These calculated values have been blurred a little, so none is exact.

Note that the approximate r2SCAN+rVV10 work of separation per unit area for tetragonal PbTiO₃ (210) with a ScSb (100) overlayer (remark: this method failed a lab check: work of separation) is about 1.1 J m⁻².
The predicted interface separation energy for Ir (111) bonded to BaF₂ (111) (remark: this method failed a lab check: a work of adhesion's change between two substrates), using approximate r2SCAN+rVV10, is about 0.3 J m⁻².
The approximate r2SCAN+rVV10 data give the work of separation per unit area for BaMoO₄ (001) with a SrRuO₃ (010) overlayer (remark: this method failed a lab check: work of separation) as about 1.77 J m⁻².
For Fm-3m K2Pt(111) on Pnma MoO3(100), the work of separation per unit area at the approximate r2SCAN+rVV10 level of theory is about 1.65 J m⁻².
Question: For ZnSe (100) with an YN (100) overlayer, what is the work of separation per unit area in approximate r2SCAN+rVV10? Answer: 1.08 J m⁻².
For Bi (0001) bonded to Li₂CO₃ (001) (remark: this method failed a lab check: a work of adhesion's change between two substrates), the interface separation energy expected from approximate r2SCAN+rVV10 is about 0.2 J m⁻².
Next is Ta (110) bonded to polar orthorhombic hafnia-type HfO₂ (100) (remark: this method failed a lab check: a work of adhesion's change between two substrates), where approximate r2SCAN+rVV10 puts the interface separation energy at 2.5 J m⁻².
With exchange and correlation described by approximate r2SCAN+rVV10, the work of separation per unit area for AgAlSe₂ (101) with a Ba₃TiS₅ (001) overlayer is about 1.15 J m⁻².
[approximate r2SCAN+rVV10] The work of separation per unit area for cubic ZnS (110) with an YPtSb (110) overlayer is 0.51 J m⁻².
The approximate r2SCAN+rVV10 result for the interface separation energy of Ir (001) bonded to baddeleyite-type ZrO₂ (1̄11) (remark: this method failed a lab check: a work of adhesion's change between two substrates) is about 1.8 J m⁻².
Approximate r2SCAN+rVV10 | Re(0001) on PdCoO2(01−12) (delafossite structure) (remark: this method failed its lab check) | interface separation energy | 2.9 J m⁻²
